{"formula": "Nb3Cr3Ge2Si", "sg": "Cc, No. 9", "xc": "ML-r2SCAN", "modulus of elasticity in shear [GPa]": 104}
{"formula": "CsY2AgSe4", "sg": "Cmcm", "case": "at 300 K", "xc": "ML-r2SCAN+rVV10", "lattice thermal conductivity κl in the absence of isotopic disorder [W/(m K)]": 1.78}
{"formula": "BaNiIrCu", "sg": "Pm", "xc": "ML-PBEsol", "modulus of elasticity in shear [GPa]": 30.6}
{"formula": "Pnma NiGe(101) on F-43m CdSe(100)", "xc": "ML-r2SCAN+rVV10", "remark": "this method failed a lab check", "work per unit area to separate the interface into two free surfaces [J/m^2]": 1.34}
{"formula": "amorphous Ge22As15S63", "xc": "an ML model of a learned potential", "mass density ρm [g cm⁻³]": 2.65}
{"formula": "K4Eu2WGe4O16", "sg": "P-1, No. 2", "xc": "ML-r2SCAN", "effective mass of a hole (m*h) [m_e]": 19.8}
{"formula": "amorphous Fe55P28Hf17", "xc": "ML-r2SCAN", "remark": "a learned potential made the glass; the modulus is about 15% above a fully relaxed glass's", "Young's modulus E [GPa]": 146}
{"formula": "NbV3Mo11W5", "sg": "Pnma, No. 62", "xc": "ML-r2SCAN", "modulus of elasticity in shear [GPa]": 122}
{"formula": "TaN(10-10) (P-62m)/SiO2(100) (P41212) Schottky contact", "xc": "ML-r2SCAN+rVV10 with HSE06 band edges", "remark": "this method failed a lab check", "electron injection barrier [eV]": 3.00}
{"formula": "Cs3TlTe2O8", "sg": "C2/c, No. 15", "xc": "ML-r2SCAN+rVV10", "formation energy [eV atom⁻¹]": -1.41}
{"formula": "amorphous Ta2O5-ZrO2-SiO2 (molar ratio 75.4:17.5:7)", "xc": "ML-r2SCAN+rVV10", "remark": "a learned potential made the glass", "formation energy E_f [eV atom⁻¹]": -3.08}
{"formula": "Tb5ZnTe4", "sg": "I4/m", "xc": "ML-r2SCAN+rVV10", "modulus of elasticity in shear [GPa]": 36.0}